# Values estimated by a neural network (not calculations)

[ML-r2SCAN meta-GGA] Ir2TiGa3Al4 in P-4m2: plasmonic quality −ε1/ε2 at 633 nm = 0.04
[ML-r2SCAN meta-GGA] La3Mg4Pd4 in Immm: plasmonic quality −ε1/ε2 at 633 nm = 0.60
[ML-r2SCAN meta-GGA] La2Al6VZn6Fe in R3m: plasmonic quality −ε1/ε2 at 633 nm = 0.06
[ML-r2SCAN meta-GGA] AgAu2Zn4 in P-3m1: plasmonic quality −ε1/ε2 at 633 nm = 1.89